Machine-learning estimates, not calculations

ML-predicted HSE06 predicts that W atom at an interstitial site with charge +4 in HfO2 [P21/c] (monoclinic) has a migration barrier of 2.64 eV. estimated HSE06 gives migration of interstitial niobium in Al2O3 [C2/m] (θ-phase, charge +3) an energy barrier for diffusion (excluding formation) of 1.77 eV. ML-r2SCAN gives interstitially diffusing K, q = +1 in SnO [P4/nmm] (tetragonal) a diffusion barrier of 0.63 eV. estimated HSE06 predicts that Ge migration by the interstitial mechanism in SrTiO3 [I4/mcm] (tetragonal, charge 0) has a migration enthalpy of 0.95 eV. ML-predicted HSE06 gives the O interstitial with charge +2 in wurtzite AlN a migration barrier of 2.39 eV. estimated HSE06 predicts that the 0 state of Si on interstitial sites in WSe2 [P63/mmc] (bulk 2H) has a long-range migration barrier of 0.91 eV. estimated r2SCAN gives the -6 state of Ca_Ti + V_Ti complex in rutile TiO2 a migration barrier of 1.99 eV. ML-predicted r2SCAN gives O migration by the vacancy mechanism in SiC [F-43m] (3C, on Si's site, paired with a vacancy of Si, charge 0) a migration energy of 5.23 eV. surrogate r2SCAN predicts that mobile interstitial P with charge +1 in Ga2O3 (β-phase) has a migration enthalpy of 0.97 eV. ML-predicted r2SCAN predicts that the interstitial I atom [+1] in zinc-blende ZnSe has a migration barrier of 0.78 eV. surrogate r2SCAN predicts that the 0 state of interstitial As in ZrSiO4 [I41/amd] (zircon-type) has a rate-limiting migration barrier of 0.6 eV. ML-estimated HSE06 predicts that interstitial Fe in the 0 charge state in LaAlO3 [R-3c] (rhombohedral) has a kinetic barrier to long-range diffusion of 1.27 eV.